| compound | space group | system | theory | remark | result |
|---|---|---|---|---|---|
| amorphous As37Sb8Sn6Pb49 | - | - | ML-r2SCAN+rVV10 | a learned potential made the glass | density 7.6 g/cm³ |
| F-43m BAs(110) on P2/c InNbO4(010) | - | - | ML-r2SCAN+rVV10 | this method failed a lab check | work of separation 1.3 J/m² |
| In0.1875Ga0.8125As0.9375Sb0.0625/GaAs0.1875Sb0.8125 on InP(110) | - | - | ML-HSE06 with spin–orbit coupling | this method failed a lab check | electron barrier from the first layer into the second 0.7 eV |
| Au3Cu on Cd2SeTe(001) | - | - | ML-r2SCAN meta-GGA | - | interface energy 0.6 J/m² |
| Cr3 La1 P13 Zn9 | I-42m, #121 | - | ML-GGA-PBEsol | - | resistivity at 300 K 109 μΩ cm |
| Pd(001) on LaInO3(100) (orthorhombic perovskite structure) | - | - | ML-r2SCAN+rVV10 with HSE06 band edges | - | electron barrier 2.0 eV |
| titanium dioxide (110) [P4<sub>2</sub>/mnm]/rock-salt neodymium antimonide (100) | - | - | ML-r2SCAN+rVV10 | this method failed a lab check | work of separation 0.9 J/m² |
| Al1 C3 Mn4 | P6<sub>3</sub>/mmc, #194 | (0001) surface | ML-BEEF-vdW, on RPBE's structures | - | adsorption energy of CO by BEEF-vdW -1.6 eV |
| film of hexagonal AuSn(0001) on cubic strontium manganite (100) | - | - | ML-r2SCAN+rVV10 with HSE06 band edges | this method failed a lab check | electron barrier 0.1 eV |
| Cr5 Ga5 O24 Sc6 | P2<sub>1</sub>/c, #14 | oxygen-site nitrogen | ML-HSE06 hybrid DFT | further charges may be stable | transition level above valence band (0/-1) 1.5 eV |
| amorphous P57Zr43 oxide | - | - | ML-r2SCAN+rVV10 | a learned potential made the glass | density 3.6 g/cm³ |
| gallium antimonide (110) covered by nickel arsenide | - | - | ML-r2SCAN meta-GGA | - | interface energy 0.7 J/m² |